* Sn2Sb2Se6 [P21/c]: ML-r2SCAN and r2SCAN+rVV10 electronic permittivity 13.4